Learned estimates of DFT results for possibly hypothetical materials.

ML-r2SCAN + spin-orbit coupling gives C4H20B20In4 [P-1, No. 2] a r²SCAN bandgap including SOC of 2.87 eV. ML-r2SCAN + spin-orbit coupling gives Cs3KNa4Ag8Te8 [P21/m, No. 11] a r²SCAN bandgap including SOC of 0.81 eV. ML-r2SCAN + spin-orbit coupling gives Ga5As2SbS3 [Pmm2] a r²SCAN bandgap including SOC of 1.09 eV. ML-r2SCAN + spin-orbit coupling gives Li2CdMnTeS3 [Cm, No. 8] a r²SCAN bandgap including SOC of 0.33 eV. ML-r2SCAN + spin-orbit coupling predicts that TlBi7Ge6O24 [R3] has a r²SCAN bandgap including SOC of 2.75 eV. ML-r2SCAN + spin-orbit coupling predicts that ErN2F5 [Immm, No. 71] (remark: 4f levels left out) has a r²SCAN bandgap including SOC of 3.97 eV. ML-r2SCAN + spin-orbit coupling gives CsCaWReO8 [P3m1, No. 156] a r²SCAN bandgap including SOC of 3.93 eV. ML-r2SCAN + spin-orbit coupling predicts that BaCaGeS4 [P21/m, No. 11] has a r²SCAN bandgap including SOC of 2.75 eV.